Rough figures, taken from calculations and perturbed at random

- wurtzite AlN, Be at an Al site next to the Al vacancy: approximate HSE06 (remark: Be_Al–v_Al(+2) can rearrange into a lower defect; the host may rearrange around Be_Al–v_Al(+2); Be_Al–v_Al can rearrange into a lower defect; v_Al can rearrange into a lower defect) complex binding energy with E_F at the valence band's top 2.18 eV
- monoclinic ZrO2, Sr_Zr-H_i pair: approximate HSE06 binding energy (attraction positive) for Sr_Zr(-2) + H_i(+1) → Sr_Zr–H_i(-1) 0.81 eV
- diamond cubic Si (Fd-3m), empty Si lattice site adjacent to a single P atom replacing Si: approximate HSE06 binding energy (attraction positive) for P_Si(+1) + v_Si(-1) → P_Si–v_Si(0) 0.88 eV
- wurtzite GaN, C on Ga's site next to Mn on Ga's site: approximate HSE06 binding energy of the pair in charge state +1 0.56 eV